Estimates, from a fitted model

The ML-estimated band gap energy of Na2Ga2GeSe6 is roughly 2.33 eV. By comparison, the ML-estimated modulus of compression of FeIr4 is 310 GPa.